Estimated by a model fitted to DFT

estimated HSE06 run on rutile GeO2 (space group P42/mnm), interstitial Cl next to interstitial Mn (remark: shallow levels aren't counted) finished: +3/+2 charge-state transition energy above the VBM = 1.73 eV
estimated HSE06 run on monoclinic ZrO2 (space group P21/c), single Mg atom replacing Zr directly beside a vacancy left by a missing Zr atom (remark: shallow levels aren't counted) finished: position of the -4/-6 level above the VBM = 2.62 eV
ML-predicted HSE06 run on β-Ga2O3, nearest-neighbor pair of Sc replacing a Ga atom and substitutional Ge on the Ga sublattice finished: binding energy at E_F = the host's own trapped hole's level = 0.04 eV
surrogate HSE06 run on hexagonal La2O3, nearest-neighbor pair of Zn at a La site and Te replacing an O atom (remark: shallow levels aren't counted) finished: transition level below conduction band (+5/+3) = 4.3 eV
surrogate HSE06 run on monoclinic HfO2, Si-on-Hf substitution adjacent to the Fe_Hf substitutional defect (remark: shallow levels aren't counted) finished: location of ε(+1/0) above the valence band edge = 0.82 eV
ML-estimated r2SCAN run on SiGe (space group F-43m), interstitial La diffusion, ordered zinc-blende, charge +3 finished: hopping barrier for long-range diffusion = 1.51 eV
ML-r2SCAN run on Al2O3 (space group C2/m), Sn migration by the interstitial mechanism, θ-phase, charge +2 finished: migration barrier = 1.12 eV
ML-r2SCAN run on ZnSe (space group F-43m), interstitial Co in charge state +1, zinc-blende finished: rate-limiting migration barrier = 0.44 eV
ML-HSE06 run on HfZrO4 (space group Pc), Sc-on-Zr substitution in the first coordination shell of the Y-on-Hf substitution, an ordered alloy (remark: shallow levels aren't counted) finished: thermodynamic +2/+1 level above the valence band = 0.41 eV
ML-estimated HSE06 run on SiC (space group P63mc), Mn interstitial in the 0 charge state, 4H finished: rate-limiting migration barrier = 2.29 eV
ML-HSE06 run on wurtzite ZnO, complex of Li at a Zn site and Sb at a Zn site finished: charge-conserving binding energy for Li_Zn(-1) + Sb_Zn(+2) → Li_Zn–Sb_Zn(+1) = 1.06 eV
surrogate HSE06 run on bixbyite In2O3, B_In-C_O pair finished: binding energy (positive if they attract) (B_In(0) + C_O(+4) → B_In–C_O(+4)) = 2.26 eV